Formula & Symmetry & Theory & Hydrostatic bulk modulus [GPa] \\
\hline
C16H14CdN4O2Se2 & P21/c & ML-r²SCAN+rVV10 & 12 \\